Approximate values: calculated results with some random noise added.

With approximate r2SCAN meta-GGA, the relative solute energy in bulk Si₀.₅Ge₀.₅ (solute in bulk Si taken as zero) for Sn replacing Ge or Si at the interface between Si₀.₅Ge₀.₅ and the Si(110) substrate (1.19 x 10^14 cm^-2) (remark: the alloy is an ordered stand-in) is 0.1 eV.
Here the dopant segregation energy (interface minus Ge bulk) for B_Ge at the GaAs/Ge(001) heterointerface (0.78 x 10^14 cm^-2) is given by approximate r2SCAN meta-GGA as -0.1 eV.
In the approximate r²SCAN+rVV10 with HSE06 band edges description of cubic SrZrO₃(100) deposited on orthorhombic Sr₃Sn₂O₇(100), the valence band offset Ev(SrZrO₃) − Ev(Sr₃Sn₂O₇) is about 0.73 eV.
The value we adopt for the approximate PBE0 E_bind (energy cost of separating the pair) for (Ge_Zr–La_Zr)[+] from Ge_Zr[+] + La_Zr[0] of the (La_Zr–Ge_Zr) defect complex in monoclinic zirconium oxide (P2₁/c) (remark: the host may rearrange around Ge_Zr–La_Zr(+1)) is 0.4 eV.
The entry for the (Cuᵢ–Ca_Al) defect complex in corundum (aluminium oxide) (remark: the host may rearrange around Ca_Al–Cu_i(-2)) records the approximate r2SCAN meta-GGA (0/2-) charge transition level above the VBM as 6.36 eV.
For the (Hᵢ–F_O) defect complex in monoclinic hafnium dioxide, approximate HSE06 hybrid DFT gives the E_bind (energy cost of separating the pair) for neutral pair from neutral constituents as 3.31 eV.
